ML estimates for possibly hypothetical materials:

| Crystal | Space group | Theory | Result |
|---|---|---|---|
| ZnGa12Al7 | R-3, No. 148 | ML-r²SCAN | plasma frequency 6.64 eV |
| CaCu3Al2 | P6/mmm, No. 191 | ML-r²SCAN | plasma frequency 5.69 eV |
| Gd3Co3Ga | Pmmm | ML-r²SCAN | plasma frequency 2.33 eV |
| Co2TaAl | P4/mmm | ML-r2SCAN, from the Fermi surface | mean plasma frequency 4.11 eV |
| LaIrPdCu2 | P21/m | ML-r²SCAN | plasma frequency 3.13 eV |
| MoSi2-type HfPd2 | - | ML-r²SCAN | plasma frequency 4.89 eV |
| Sc3Ti10SiS4 | Cmce, No. 64 | ML-r2SCAN+rVV10 | plasma frequency 1.95 eV |
| Y5Bi4Te5 | P63/m | ML-r2SCAN+rVV10 | plasma frequency 3.15 eV |
| Y4Ga6Al7 | I41md | ML-r²SCAN | plasma frequency 3.62 eV |
| Nd3AuSi3 | C2/m, No. 12 | ML-r²SCAN | plasma frequency 2.02 eV |
| Dy2MgSn2GeAu3 | P4/mmm, No. 123 | ML-r²SCAN | plasma frequency 3.91 eV |
| Sr3Cr2Cl7 | I4/mmm | ML-r2SCAN+U+rVV10 | plasma frequency 1.83 eV |
| Hf9W4Ni | P63/mmc, No. 194 | ML-r²SCAN | plasma frequency 1.96 eV |
| Ti4Co | I4/m, No. 87 | ML-r²SCAN | plasma frequency 3.20 eV |
| La2FeCuNi15 | R-3m, No. 166 | ML-r²SCAN | plasma frequency 2.97 eV |
| TiMnAs2 | Cmmm, No. 65 | ML-r²SCAN | plasma frequency 3.45 eV |
| Y2Cu3ZnSb4 | P-4m2 | ML-r²SCAN | plasma frequency 4.40 eV |
| MnAlCu10Ir12 | P2221, No. 17 | ML-r²SCAN | plasma frequency 3.54 eV |
| ScPd3Zn2 | Pmma | ML-r²SCAN | plasma frequency 4.34 eV |
| Mg6Pd2Pt | P42/mnm, No. 136 | ML-r²SCAN | plasma frequency 5.60 eV |
| Ti8AlInIr10 | I-42m, No. 121 | ML-r²SCAN | plasma frequency 3.27 eV |
| W7Mn6In8 | P6/m, No. 175 | ML-r²SCAN | plasma frequency 1.99 eV |
| CuAl2Sn2P5 | I4/mmm, No. 139 | ML-r2SCAN+rVV10 | plasma frequency 2.65 eV |
| TiVPtZn | F-43m | ML-r²SCAN | plasma frequency 0.80 eV |